Estimates for ideal, clean interfaces

ML-predicted r2SCAN+rVV10 run on tetragonal ZrO2(001) on top of cubic KMgF3(100) finished: ideal work of separation = 0.86 J m⁻²
ML-predicted r2SCAN+rVV10 run on Pnma NaMgF3(001) on Pm-3m SrTiO3(110) finished: ideal work of separation = 2.08 J m⁻²
ML-predicted r2SCAN+rVV10 run on R-3m NiCl2(0001) on P63mc PbI2(0001) [4H polytype] finished: ideal work of separation = 0.18 J m⁻²
ML-predicted r2SCAN+rVV10 run on trigonal Ta2C(0001) on top of hexagonal V2AlC(0001) finished: ideal work of separation = 5.78 J m⁻²
ML-predicted r2SCAN+rVV10 run on tetragonal MoO2(100) on top of orthorhombic CrB4(001) finished: ideal work of separation = 2.89 J m⁻²
ML-predicted r2SCAN+rVV10 run on Pm-3m YZn(111) on Fm-3m NiSi2(111) finished: ideal work of separation = 2.71 J m⁻²
ML-predicted r2SCAN+rVV10 run on P-3m1 Ti2O(0001) on I4/mmm Tb2O2Te(103) (remark: this method failed a lab check: work of separation) finished: ideal work of separation = 2.39 J m⁻²
ML-predicted r2SCAN+rVV10 run on cubic Nb(100) on top of hexagonal TaSi2(0001) finished: ideal work of separation = 4.39 J m⁻²